Source of all values: a machine-learned model estimating the named method's output, not calculations or measurements. Some random noise has been added.

For reference, the ML-DFT (r2SCAN) work of separation (relaxed, with the impurity staying on whichever surface gives the lower energy) for tungsten (110) bonded to anti-CdI2-type tantalum hemicarbide (01-11) with 10.3 atoms/nm² of H in between (remark: not checked against measurements) is about 3.01 J/m^2.
Based on ML-hybrid DFT (HSE06), the binding energy Eb for neutral pair from neutral constituents (positive if bound) for a Ta dopant on a Sc site neighboring an Au interstitial defect in C-type scandium oxide is estimated at about 3.3 eV.
The value we adopt for the ML-DFT (r2SCAN) dopant segregation energy of N occupying one Si site at the interface of silicon (001) with an overlayer of In0.8Nb0.2O1.7 (remark: an idealized interface; a learned potential made the glass) is -2.0 eV.
We report the ML-hybrid DFT (HSE06) pairing energy (neutral defects, positive means attraction) for Bi on O's site next to Sr on Si's site in ZrSiO4 (I41/amd) as 5.6 eV.
When arsenic substituting for germanium next to vanadium substituting for germanium in zinc-blende Si$_{0.5}$Ge$_{0.5}$ (compositionally ordered alloy) is treated with ML-hybrid DFT (HSE06), the association energy for neutral pair from neutral constituents (positive means attraction) is 0.57 eV.
Estimated binding energy (neutral defects, isolated defects minus complex) for Ni_In–Se_O in bixbyite In2O3 (Ia-3) (ML-hybrid DFT (HSE06)): 1.0 eV.
The pairing energy (isolated neutral defects minus neutral pair, positive if bound) for the In_Mo substitutional defect as a nearest neighbour of a single Sb atom replacing Mo in molybdenum diselenide monolayer, according to ML-hybrid DFT (HSE06), is 1.29 eV.
